Formula, Theory, Remark, Result
Al0.5625Ga0.4375As0.4375Sb0.5625/In0.1875Al0.5Ga0.3125As0.3125Sb0.6875 heterojunction on InP(001), ML-HSE06 with spin–orbit coupling, this method failed a lab check, barrier height for electrons going from Al0.5625Ga0.4375As0.4375Sb0.5625 to In0.1875Al0.5Ga0.3125As0.3125Sb0.6875 -0.07 eV
AlSb0.125As0.875/Ga0.375Al0.625As heterojunction on GaAs(001), ML-HSE06 with spin–orbit coupling, this method failed a lab check, barrier height for electrons going from AlAs0.875Sb0.125 to Al0.625Ga0.375As 0.26 eV